Compound & Functional & Electronic dielectric permittivity εel (r2SCAN meta-GGA) \\
\hline
fluorite CaF2 & ML-DFT (r2SCAN) & 2.21 \\